Approximate values from a learned model for possibly hypothetical materials (not first-principles results).

## rhombohedral TlSbTe<sub>2</sub> (10-14) on cubic BP (110)
ML-r²SCAN+rVV10 results
remark: this method failed a lab check
W<sub>sep</sub>: 0.91 J/m2

## rhombohedral MgTiO<sub>3</sub> (01-12) on tetragonal CuGaS<sub>2</sub> (110)
ML-r²SCAN+rVV10 results
remark: this method failed a lab check
W<sub>sep</sub>: 0.84 J/m2

## monoclinic TaON (100) on Y<sub>2</sub>O<sub>2</sub>S (01-11) (P-3m1), lattice match 2
ML-r²SCAN+rVV10 results
remark: this method failed a lab check
W<sub>sep</sub>: 1.26 J/m2

## P6/mmm TaB2(10-11) on Pnma Cr3C(001)
ML-r²SCAN+rVV10 results
remark: this method failed a lab check
W<sub>sep</sub>: 4.72 J/m2

## orthorhombic BaTiO<sub>3</sub> (100) on triclinic Mg<sub>2</sub>V<sub>2</sub>O<sub>7</sub> (001)
ML-r²SCAN+rVV10 results
remark: this method failed a lab check
W<sub>sep</sub>: 1.42 J/m2

## orthorhombic ZnSb (100) on trigonal HfS<sub>2</sub> (0001)
ML-r²SCAN+rVV10 results
remark: this method failed a lab check
W<sub>sep</sub>: 0.21 J/m2

## rhombohedral TeO<sub>3</sub> (01-12) on hexagonal WC (10-10)
ML-r²SCAN+rVV10 results
remark: this method failed a lab check
W<sub>sep</sub>: 3.09 J/m2

## orthorhombic Bi<sub>2</sub>Al<sub>4</sub>O<sub>9</sub> (010) on cubic Ag (111), lattice match 2
ML-r²SCAN+rVV10 results
remark: this method failed a lab check
W<sub>sep</sub>: 0.53 J/m2

## R-3m Ba2NF(10-14) on P63/mmc MnSb(10-10)
ML-r²SCAN+rVV10 results
remark: this method failed a lab check
W<sub>sep</sub>: 0.88 J/m2

## orthorhombic P<sub>2</sub>O<sub>5</sub> (100) on cubic CaTe (100)
ML-r²SCAN+rVV10 results
remark: this method failed a lab check
W<sub>sep</sub>: 0.18 J/m2

## monoclinic Pd<sub>5</sub>B<sub>2</sub> (100) on tetragonal NiF<sub>2</sub> (101)
ML-r²SCAN+rVV10 results
remark: this method failed a lab check
W<sub>sep</sub>: 1.11 J/m2

## cubic LaP (100) on rhombohedral Bi<sub>2</sub>GeTe<sub>4</sub> (0001), lattice match 2
ML-r²SCAN+rVV10 results
remark: this method failed a lab check
W<sub>sep</sub>: 0.45 J/m2